amorphous Bi54Sn46 oxide; ML-r²SCAN+rVV10 (remark: a learned potential made the glass); formation energy -1.58 eV atom⁻¹
amorphous La₂O₃–Nb₂O₅–Al₂O₃ (48 mol% La₂O₃, 30 mol% Nb₂O₅, 22 mol% Al₂O₃); ML-r²SCAN+rVV10 (remark: a learned potential made the glass); formation energy -3.42 eV atom⁻¹
amorphous Fe74La10Nb16; ML-r²SCAN (remark: a learned potential made the glass); formation energy 0.18 eV atom⁻¹
amorphous As13Te54S33; ML-r²SCAN+rVV10 (remark: a learned potential made the glass); formation energy 0.09 eV atom⁻¹
amorphous Sb₈Te₆S₈₆ (at.%); ML-r²SCAN+rVV10 (remark: a learned potential made the glass); formation energy 0.06 eV atom⁻¹
amorphous As13Ge6Se81; ML-r²SCAN+rVV10 (remark: a learned potential made the glass); formation energy 0.00 eV atom⁻¹
amorphous SiO₂–B₂O₃–Y₂O₃ (71 mol% SiO₂, 25.8 mol% B₂O₃, 3.2 mol% Y₂O₃); ML-r²SCAN+rVV10 (remark: a learned potential made the glass); formation energy -2.85 eV atom⁻¹
amorphous Fe₆₄Hf₂₇Cu₉ (at.%); ML-r²SCAN (remark: a learned potential made the glass); formation energy 0.03 eV atom⁻¹